Neural-network predictions for known or invented materials (not simulated directly).

orthorhombic InFeCoBO6 (P212121) / ML-r²SCAN+U / estimated smallest direct band-gap energy E_g,dir 2.08 eV
tetragonal Ba2LaCu2TaO8 (I4/mcm) / ML-r²SCAN+U / magnetization M 0.000 Bohr magnetons per atom